Estimates, from a fitted model

ML-estimated band-gap energy [eV]
Na2.5Li0.5FeGe2O7: 3.0
Eu6CaBa2SeO15: 2.9
In1.96Zn0.04O3: 3.5
BiZnPO [P4/nmm]: 0.68
Sc0.95V0.05O2: 3.6
SrCu2BeS4: 1.8
Tl0.8In0.9Ge0.1Se2: 1.8
CoLa2Se4: 1.0
Ru0.97Rh0.03S1.9: 1.3
Zn0.29Mn0.71Ga2Se4: 2.5
ZnLiNaTe2: 2.1
AlCdMnTe4Tl: 1.6
KNb3Ru2O12: 1.6
Mn5Eu4Se6O23: 2.8
Na2HfO3: 5.8
Ti0.95Zr0.05O2: 3.2
Li2CdRuSe4: 1.0
InH6C2TeBr3: 2.4
HoCsO2: 4.7
Bi0.85Dy0.15VO4: 2.7
Cs0.25Li0.75Cl: 8.4
Al2Cu2SSe3: 2.9
La2FCN3 [Cmmm]: 3.3
Ag2Dy2Ti3O10: 2.9